{"formula": "amorphous Ge–Se–S (26 at.% Ge, 21 at.% Se and 53 at.% S)", "xc": "ML-r2SCAN+rVV10", "remark": "a learned potential made the glass", "tensile modulus [GPa]": 12.4}
{"formula": "amorphous silicon strontium aluminum oxynitride (Si0.55Sr0.4Al0.05O0.471N0.736)", "xc": "ML-r2SCAN+rVV10", "remark": "a learned potential made the glass", "tensile modulus [GPa]": 102}
{"formula": "amorphous Co–Al (95 at.% Co and 5 at.% Al)", "xc": "ML-DFT (r2SCAN)", "remark": "a learned potential made the glass; the modulus is about 15% above a fully relaxed glass's", "tensile modulus [GPa]": 157}
{"formula": "amorphous Al0.47Sn0.39Ge0.14Ox", "xc": "ML-r2SCAN+rVV10", "remark": "a learned potential made the glass", "tensile modulus [GPa]": 138}
{"formula": "amorphous Al47Si44Ti9 oxide", "xc": "ML-r2SCAN+rVV10", "remark": "a learned potential made the glass", "tensile modulus [GPa]": 95}
{"formula": "amorphous Y–Sb–Se (34 at.% Y, 45 at.% Sb and 21 at.% Se)", "xc": "ML-r2SCAN+rVV10", "remark": "a learned potential made the glass", "tensile modulus [GPa]": 48.0}
{"formula": "amorphous Zn0.42Sn0.34In0.21Hf0.03Ox", "xc": "ML-r2SCAN+rVV10", "remark": "a learned potential made the glass", "tensile modulus [GPa]": 113}
{"formula": "amorphous Si43Y35N22 oxynitride with 26% N", "xc": "ML-r2SCAN+rVV10", "remark": "a learned potential made the glass", "tensile modulus [GPa]": 119}
{"formula": "amorphous Fe–Ga–B (40 at.% Fe, 24 at.% Ga and 36 at.% B)", "xc": "ML-DFT (r2SCAN)", "remark": "a learned potential made the glass; the modulus is about 15% above a fully relaxed glass's", "tensile modulus [GPa]": 161}
{"formula": "amorphous Nb–Ni–Si (27 at.% Nb, 25 at.% Ni and 48 at.% Si)", "xc": "ML-DFT (r2SCAN)", "remark": "a learned potential made the glass; the modulus is about 15% above a fully relaxed glass's", "tensile modulus [GPa]": 174}
{"formula": "amorphous Si81Li19 oxide", "xc": "ML-r2SCAN+rVV10", "remark": "a learned potential made the glass", "tensile modulus [GPa]": 66}
{"formula": "amorphous P68Y18Na14 oxide", "xc": "ML-r2SCAN+rVV10", "remark": "a learned potential made the glass", "tensile modulus [GPa]": 51.6}